Estimated by a model fitted to DFT

Formula; Symmetry; Case; Method; Remark; Result
zinc-blende AlAs; F-43m; Mg_Al-Nb_Al complex; ML-HSE06; shallow levels aren't counted; +1/0 thermodynamic level (from VBM) 0.93 eV
bixbyite In2O3; Ia-3; S_O substitutional defect adjacent to one Si atom in place of a host In atom; surrogate HSE06; shallow levels aren't counted; +5/+3 level relative to the VBM 0.81 eV
hafnon, HfSiO4; -; Zn on Hf's site next to interstitial K; surrogate HSE06; shallow levels aren't counted; +1/0 thermodynamic level (from VBM) 0.62 eV
polar orthorhombic HfO2; Pca21; P substituting for Hf beside F replacing an O atom; surrogate HSE06; shallow levels aren't counted; transition level above valence band (+2/0) 4.07 eV
HfZrO4; Pc; one Al atom in place of a host Zr atom as a nearest neighbour of an extra Fe atom between lattice sites, an ordered alloy; surrogate HSE06; shallow levels aren't counted; transition level for -1/-3 relative to the VBM 5.42 eV
θ-Al2O3; -; substitutional Ca on the Al site and the Al monovacancy on neighbouring sites; ML-HSE06; shallow levels aren't counted; transition level above valence band (-1/-2) 1.82 eV
rutile GeO2; -; substitutional Sn on the Ge site directly beside one O atom in place of a host Ge atom; ML-HSE06; shallow levels aren't counted; ε(+1/0) − E_V 1.39 eV
bixbyite Y2O3; -; nearest-neighbour configuration of a single C atom replacing O and Ti on the Y sublattice; surrogate HSE06; shallow levels aren't counted; +1/0 level relative to the VBM 3.26 eV
β-Ga2O3; C2/m; Mg on Ga's site next to P on O's site; ML-HSE06; shallow levels aren't counted; thermodynamic charge transition level (+4/+2) from the valence band 1.84 eV
diamond; -; first-neighbour pair formed by Pd occupying one C site and Hf at a site normally held by C; estimated HSE06; shallow levels aren't counted; transition level for +1/0 relative to the VBM 1.54 eV
monoclinic ZrO2; -; substitutional As on the Zr sublattice next to a Fe interstitial; estimated HSE06; shallow levels aren't counted; E(0/-1) − E_VBM 3.89 eV
zinc-blende BN; -; I-on-N substitution and the Be-on-B substitution side by side; ML-HSE06; shallow levels aren't counted; transition level above valence band (+1/-1) 5.51 eV
zinc-blende CdTe; -; complex of arsenic on the tellurium site and interstitial chlorine; surrogate HSE06; shallow levels aren't counted; transition level above valence band (0/-2) 1 eV
orthorhombic Si2N2O; -; Be occupying one Si site and a single C interstitial on neighbouring sites; surrogate HSE06; shallow levels aren't counted; ε(-2/-4) above the valence band maximum 5.72 eV
zinc-blende GaP; -; complex of Mo in place of one Ga atom and substitutional Si on the Ga sublattice; surrogate HSE06; shallow levels aren't counted; E(+2/+1) − E_VBM 0.82 eV
cubic Sc2O3; Ia-3; nearest-neighbor pair of a Ti_Sc substitution and Ag substituting for Sc; ML-HSE06; shallow levels aren't counted; transition level for +2/+1 relative to the VBM 0.32 eV